Surrogate-model predictions

| Formula | Theory | Work of separation W_sep [J m-2] |
|---|---|---|
| TiO2(100) [P42/mnm] on trigonal MgI2(0001) | ML-predicted r2SCAN+rVV10 | 0.2 |